ZrTaB4(30-31) (space group P6/mmm) by ML-r²SCAN → r2SCAN-calculated hydrogen adsorption energy ΔE_H -0.83 eV
CaYAsSe (space group R3m) by ML-r²SCAN → rigidity modulus 43.7 GPa
Cd2GeTe4 (space group I-4) by ML-r²SCAN → predicted bandgap energy 0.87 eV
Ca2AgGe3 (space group Fmmm) by ML-r²SCAN → bulk elastic modulus 59 GPa
CoAl(110) on a La2O3(0001) substrate by ML-r2SCAN+rVV10 (remark: this method failed a lab check) → reversible work per unit area to separate the interface into two free surfaces 1.18 J m-2
P4/nmm LaCuOS(001) deposited on P4/nbm BaAl2Te4(100) by ML-r2SCAN+rVV10 (remark: this method failed a lab check) → work per unit area to separate the interface into two free surfaces 0.63 J m-2
CuNi2O3 (space group C2/c), neutral oxygen vacancy (V_{O}), under oxygen-rich conditions by ML-r2SCAN+U → formation enthalpy 2.95 eV
amorphous Al64La36 oxide by ML-r2SCAN+rVV10 (remark: a learned potential made the glass) → formation energy E_f -3.45 eV atom⁻¹
P63/mmc Nb4AlC3(0001) on Fm-3m KF(100) by ML-r2SCAN+rVV10 with HSE06 band edges (remark: this method failed a lab check) → Φ_Bn 1.58 eV
Ca2TaGa3Ni6 (space group P4/nmm) by ML-r²SCAN → rigidity modulus 43.8 GPa
Ni2BiSe2 homobilayer by ML-r2SCAN+rVV10 (remark: this method failed a lab check) → energy per unit area required to separate the layers 0.483 J m-2
SrGa2Te4(100) (space group P4/nbm) by ML-r2SCAN+rVV10 → IP 5.69 eV
Au4SnS2F4 (space group P4/mnc, #128), Pr replacing Au, growth conditions most conducive to defect formation by ML-r2SCAN with HSE06 band edges (remark: further charges may be stable) → formation energy (E_F = E_g/2) 3.48 eV
ScGa contact to 4H-SiC(000-1) by ML-r2SCAN with HSE06 band edges (remark: this method failed a lab check) → Φ_Bn 1.27 eV
RhIr3CoGe3(001) (space group Pm) by ML-RPBE → RPBE E_ad(OH) 0.10 eV
Sb (space group R-3m), dilute solid solution of hafnium by ML-r2SCAN+rVV10 → impurity solution energy relative to its pure element 0.71 eV